| compound | symmetry | theory | direct-transition absorption onset at α = 1 × 10⁴ cm⁻¹ [eV] |
|---|---|---|---|
| C14H18Cl2B2Pt | P21/c | ML-r2SCAN+rVV10 shifted to the HSE06 gap | 3.7 |
| Rb3EuV2O8 | P21/m | ML-r2SCAN shifted to the HSE06 gap | 3.4 |
| C16Li19CsO3W | P-1 | ML-r2SCAN+rVV10 shifted to the HSE06 gap | 2.1 |
| Si15H11IBr4 | P-1 | ML-r2SCAN+rVV10 shifted to the HSE06 gap | 2.7 |
| CaZnO2 | R-3m | ML-r2SCAN shifted to the HSE06 gap | 4.6 |
| Tl2CeBr4Cl2 | C2/m | ML-r2SCAN+rVV10 shifted to the HSE06 gap | 2.6 |
| C20H14F2Ti2 | P1 | ML-r2SCAN+rVV10 shifted to the HSE06 gap | 3.3 |
| Sr2UF8 | I4/mmm | ML-r2SCAN+U shifted to the HSE06 gap | 6.1 |
| Ag3I2F | Cmc21 | ML-r2SCAN shifted to the HSE06 gap | 2.3 |
| Nb2ZnHgP2S14 | Pna21 | ML-r2SCAN shifted to the HSE06 gap | 2.5 |
| CuBeP4O12 | C2/c | ML-r2SCAN shifted to the HSE06 gap | 4.7 |
| K2GdWO4(PO4) | Ibca | ML-r2SCAN shifted to the HSE06 gap+SOC | 5.9 |
| trilithium nitride (Li3N) | P63/mmc | ML-r2SCAN shifted to the HSE06 gap | 3.0 |
| Li3ZrF7 | P63/mcm | ML-r2SCAN shifted to the HSE06 gap | 8.8 |
| Al21GaCu7Te14P15 | P-4m2 | ML-r2SCAN+rVV10 shifted to the HSE06 gap | 2.2 |
| Si6H8B2O4 | P-1 | ML-r2SCAN+rVV10 shifted to the HSE06 gap | 3.3 |
| cesium sodium yttrium fluoride (Cs2NaYF6) | Fm-3m | ML-r2SCAN+rVV10 shifted to the HSE06 gap | 9.3 |
| BaYAgSeS2 | Cmcm | ML-r2SCAN+rVV10 shifted to the HSE06 gap | 2.9 |
| Cs2RbSrBiWO8 | P1 | ML-r2SCAN shifted to the HSE06 gap | 3.7 |
| Pd2FeF6 | C2/m | ML-r2SCAN+U shifted to the HSE06 gap | 2.3 |
| C6H6AgNO4 | Cmcm | ML-r2SCAN+rVV10 shifted to the HSE06 gap | 3.7 |
| BiGaIn2S6 | C2/c | ML-r2SCAN+rVV10 shifted to the HSE06 gap | 2.7 |
| C26H26Ga2I8O8 | P-1 | ML-r2SCAN+rVV10 shifted to the HSE06 gap | 3.7 |
| SrLaAgTe2Se | Cmcm | ML-r2SCAN+rVV10 shifted to the HSE06 gap | 2.2 |